Surrogate-model predictions

the cubic Ni$_3$Ge(111)/cubic scandium trialuminide (111) interface was studied in ML-r2SCAN+rVV10, where its ideal work of separation equals 3.35 J m⁻². Within ML-r2SCAN+rVV10, rhodium(001) on bismuth oxide (010) (remark: this method failed a lab check: a work of adhesion's change between two substrates) is found to have an ideal work of separation of 1.24 J m⁻². I-4 Zr3Te(100) on Pm-3m BaNbO3(100) was studied in ML-r2SCAN+rVV10, where its ideal work of separation equals 2.54 J m⁻². Within ML-r2SCAN+rVV10, the cubic gallium antimonide (111)A/cubic indium phosphide (111)A interface is found to have an ideal work of separation of 1.73 J m⁻². the body-centered tetragonal indium(101)/cubic Co$_2$MnSi(110) interface was studied in ML-r2SCAN+rVV10, where its ideal work of separation equals 2.16 J m⁻². Within ML-r2SCAN+rVV10, the cubic HfRu(110)/tetragonal titanium trialuminide (001) interface is found to have an ideal work of separation of 3.79 J m⁻². Within ML-r2SCAN+rVV10, potassium(110) on yttrium fluoride (010) (remark: this method failed a lab check: a work of adhesion's change between two substrates) is found to have an ideal work of separation of 0.4 J m⁻². Within ML-r2SCAN+rVV10, the cubic iron(111)/cubic TiIr$_3$(111) interface is found to have an ideal work of separation of 4.13 J m⁻². Within ML-r2SCAN+rVV10, Fm-3m Ir2P(100) on Fm-3m ThSe(100) is found to have an ideal work of separation of 3.88 J m⁻². the cubic gallium nitride (110)/hexagonal molybdenum disulfide (0001) interface was studied in ML-r2SCAN+rVV10, where its ideal work of separation equals 0.34 J m⁻². Within ML-r2SCAN+rVV10, the cubic gallium arsenide (100)/hexagonal zinc sulfide (10$\bar{1}$0) interface is found to have an ideal work of separation of 0.72 J m⁻². Within ML-r2SCAN+rVV10, zinc(0001) on α-cristobalite-type silica(101) (remark: this method failed a lab check: a work of adhesion's change between two substrates) is found to have an ideal work of separation of 0.24 J m⁻². the orthorhombic ruthenium diboride (110)/cubic ScPtSb(110) interface was studied in ML-r2SCAN+rVV10 (remark: this method failed a lab check: work of separation), where its ideal work of separation equals 2.54 J m⁻². the β′-TaRu(101)/tetragonal Pd$_4$Se(110) interface was studied in ML-r2SCAN+rVV10, where its ideal work of separation equals 4.68 J m⁻². Within ML-r2SCAN+rVV10, the cubic LaMg(100)/B1 sodium iodide (100) interface (remark: this method failed a lab check: work of separation) is found to have an ideal work of separation of 0.42 J m⁻². the cubic TiRu(110)/tetragonal tetrapalladium sulfide (001) interface was studied in ML-r2SCAN+rVV10, where its ideal work of separation equals 4.47 J m⁻². the trigonal hafnium ditelluride (0001)/PbFCl-type lanthanum fluorosulfide (001) interface was studied in ML-r2SCAN+rVV10 (remark: this method failed a lab check: work of separation), where its ideal work of separation equals 0.28 J m⁻². the MAX-phase Zr$_2$InN(0001)/rhombohedral KNdTe$_2$(10$\bar{1}$1) interface was studied in ML-r2SCAN+rVV10 (remark: this method failed a lab check: work of separation), where its ideal work of separation equals 1.14 J m⁻². the hexagonal niobium nitride (10$\bar{1}$1)/cubic lanthanum nitride (100) interface was studied in ML-r2SCAN+rVV10 (remark: this method failed a lab check: work of separation), where its ideal work of separation equals 3.14 J m⁻². Within ML-r2SCAN+rVV10, R-3m LiRhO2(0001) on I-42d CuAlTe2(103) is found to have an ideal work of separation of 0.56 J m⁻². Within ML-r2SCAN+rVV10, the cubic germanium(100)/rock-salt terbium nitride (100) interface is found to have an ideal work of separation of 1.18 J m⁻². Within ML-r2SCAN+rVV10, I4/mmm HfH2(101) on Pnma Pt2Ge3(001) is found to have an ideal work of separation of 2.38 J m⁻². the B2 TiTc(110)/cubic YNiBi(100) interface was studied in ML-r2SCAN+rVV10 (remark: this method failed a lab check: work of separation), where its ideal work of separation equals 2.61 J m⁻². the tetragonal Hf$_3$Si$_2$(110)/cubic Nb$_3$Pt(110) interface was studied in ML-r2SCAN+rVV10, where its ideal work of separation equals 5 J m⁻². Within ML-r2SCAN+rVV10, the tetragonal Ba$_2$HfS$_4$(001)/orthorhombic iron diselenide (010) interface is found to have an ideal work of separation of 0.51 J m⁻². I4/mmm Ba2ZrS4(110) on I4/mmm Ba2ZnN2(110) was studied in ML-r2SCAN+rVV10, where its ideal work of separation equals 0.81 J m⁻². Within ML-r2SCAN+rVV10, the bcc vanadium(110)/rhombohedral germanium telluride (11$\bar{2}$0) interface (remark: this method failed a lab check: work of separation) is found to have an ideal work of separation of 2.87 J m⁻². sodium(110) on yttrium fluoride (111) was studied in ML-r2SCAN+rVV10 (remark: this method failed a lab check: a work of adhesion's change between two substrates), where its ideal work of separation equals 0.6 J m⁻². the cubic nickel monoaluminide (110)/orthorhombic Ba$_2$ZnAs$_2$(110) interface was studied in ML-r2SCAN+rVV10 (remark: this method failed a lab check: work of separation), where its ideal work of separation equals 0.77 J m⁻². Within ML-r2SCAN+rVV10, the cubic LuRh$_2$(100)/L12 HfIr$_3$(100) interface is found to have an ideal work of separation of 4.49 J m⁻². Within ML-r2SCAN+rVV10, Mo(110) on Li-ended LiAlO2(101) (γ-LiAlO2 structure) (remark: this method failed a lab check: a work of adhesion's change between two substrates) is found to have an ideal work of separation of 0.9 J m⁻². Within ML-r2SCAN+rVV10, the rutile iridium oxide (110)/cubic LaCd(100) interface is found to have an ideal work of separation of 4.93 J m⁻².